melt-quenched amorphous (ZrO<sub>2</sub>)<sub>0.718</sub>(Ta<sub>2</sub>O<sub>5</sub>)<sub>0.231</sub>(Al<sub>2</sub>O<sub>3</sub>)<sub>0.051</sub>; ML-r2SCAN+rVV10 (remark: a learned potential made the glass); formation energy: -3.38 eV/atom